Formula  Method  Remark  Static dielectric constant ε$_0$
amorphous SiO$_2$-PbO-TiO$_2$ (38 mol% PbO and 22 mol% TiO$_2$, balance SiO$_2$)  ML-r²SCAN  a learned potential made the glass  14